Surrogate-model predictions

When Li3Sb(110) grown on Si(100) is calculated with ML-predicted r²SCAN+rVV10, the work of separation (WoS) is 1.4 J/m2.